Rough figures, taken from calculations and perturbed at random

Compound	Space group	System	Method	Remark	Result
2H-molybdenum(IV) sulfide	-	Ta_Mo–P_S pair	approximate HSE06	-	transition level above valence band (-1/-2) 0.47 eV
hexagonal lanthanum(III) oxide	-	O_i–H_i pair	approximate HSE06	-	transition level above valence band (+1/-1) 1.82 eV
Si2N2O	Cmc21	P on Si's site next to interstitial H	approximate HSE06	some electrons of P_Si–H_i(-4) may be the host's own; P_Si–H_i(-4) may not be converged; the host may rearrange around P_Si–H_i(-4)	transition level above valence band (-2/-4) 6.2 eV
zinc blende gallium(III) phosphide	F-43m, cubic	Zn_Ga–Cd_Ga pair	approximate HSE06	-	transition level above valence band (-1/-2) 0.6 eV
baddeleyite-type hafnium dioxide	-	Mg_Hf–C_O pair	approximate HSE06	-	transition level above valence band (+1/0) 3.59 eV
beta-trisilicon tetranitride	-	P_Si–P_Si pair	approximate HSE06	some electrons of P_Si–P_Si(-4) may be the host's own; P_Si–P_Si(-4) may not be converged; P_Si–P_Si(-6) may not be converged; some electrons of P_Si–P_Si(-6) may be the host's own	transition level above valence band (-4/-6) 5.36 eV
hexagonal boron nitride	-	H_i–B_N pair	approximate HSE06	B_N–H_i(-3) may not be converged; at or just beyond a band edge in HSE06	transition level above valence band (-1/-3) 6.08 eV
wurtzite aluminium nitride	P6_3mc, hexagonal	Vac_Al–Zr_Al pair	approximate HSE06	-	transition level above valence band (+2/+1) 0 eV